compound & space group & system & method & remark & result \\
\hline
Y2W3Si4 & Pnma & (101) surface & ML-RPBE & - & adsorption energy of N by RPBE -1.4 eV \\
crystalline HfW gate electrode on Al₂O₃ & - & - & ML-r2SCAN & a learned potential made the glass & unrelaxed work of separation 3.9 J/m² \\